A fitted model's guesses for possibly hypothetical materials (not first-principles results)

Task: estimate the ML-DFT (r2SCAN) result for PdSb on c-BN(110).
Answer: interface energy 3.7 J/m²

Q: What does ML-DFT (r2SCAN) give for the YIr/AlAs (110) interface?
A: The interface energy is 0.0 J/m².

Q: What does ML-DFT (r2SCAN) give for the Co2Si/InAlAs2 (001) interface?
A: The interface energy is 1.6 J/m².

Q: What does ML-DFT (r2SCAN) give for Nb2AlC on AlN(000-1)?
A: The interface energy is 1.2 J/m².

Q: What does ML-DFT (r2SCAN) give for the RhSn2/CdZnTe2 (110) interface?
A: The interface energy is 0.8 J/m².

Q: What does ML-DFT (r2SCAN) give for NbRh on InGaP2(110)?
A: The interface energy is 0.2 J/m².

Q: What does ML-DFT (r2SCAN) give for the PdSn/InAs (110) interface?
A: The interface energy is 0.7 J/m².

Task: estimate the ML-DFT (r2SCAN) result for the V2AlC/ZnO (0001) interface.
Answer: interface energy -2.5 J/m²

Q: What does ML-DFT (r2SCAN) give for the Mg5Ga2/diamond (110) interface?
A: The interface energy is 3.7 J/m².

Q: What does ML-DFT (r2SCAN) give for PdSn4 on InAlAs2(001)?
A: The interface energy is 0.6 J/m².

Task: estimate the ML-DFT (r2SCAN) result for the ScIn3/CdS (0001) interface.
Answer: interface energy -0.7 J/m²

Task: estimate the ML-DFT (r2SCAN) result for the TiIr/CdSe (10-10) interface.
Answer: interface energy 0.4 J/m²

Task: estimate the ML-DFT (r2SCAN) result for the Ni2B/Si (111) interface.
Answer: interface energy 0.2 J/m²

Task: estimate the ML-DFT (r2SCAN) result for Cr3Ga on Si(110), with segregated Sb.
Answer: interface energy 1.2 J/m²

Q: What does ML-DFT (r2SCAN) give for LaPd3 on AlP(001)?
A: The interface energy is 0.3 J/m².

Q: What does ML-DFT (r2SCAN) give for ZrCo2 on AlN(000-1)?
A: The interface energy is 2.0 J/m².

Q: What does ML-DFT (r2SCAN) give for the In/InP (100) interface?
A: The interface energy is 0.4 J/m².

Task: estimate the ML-DFT (r2SCAN) result for the Au2Pb/InGaAs2 (001) interface.
Answer: interface energy 0.4 J/m²

Q: What does ML-DFT (r2SCAN) give for the TiOs/InGaP2 (110) interface?
A: The interface energy is 0.9 J/m².

Q: What does ML-DFT (r2SCAN) give for the Zr5Ge3/ZnO (0001) interface?
A: The interface energy is -2.7 J/m².

Task: estimate the ML-DFT (r2SCAN) result for the LaGe/AlN (0001) interface.
Answer: interface energy 1.7 J/m²

Q: What does ML-DFT (r2SCAN) give for Nb3Pb on Ge(001)?
A: The interface energy is 0.5 J/m².

Task: estimate the ML-DFT (r2SCAN) result for V3Rh on SiGe(110).
Answer: interface energy 0.5 J/m²

Q: What does ML-DFT (r2SCAN) give for the Ti3Ga/CdZnTe2 (110) interface?
A: The interface energy is 0.6 J/m².